# Values estimated by a neural network for known or invented materials (not first-principles results)

A Li atom occupying a Ca lattice site (LiCa) in double perovskite Ca2ScSbO6 (Δμ at the growth limit of lowest defect ΔHf) was studied in ML-r2SCAN with HSE06 band edges (remark: further charges may be stable), where its energy of defect formation with the Fermi level at the gap centre equals 0.21 eV. triclinic Ba9Ra3Cl5F19 (P1) was studied in ML-r2SCAN meta-GGA, where its electronic contribution to the dielectric constant equals 2.53.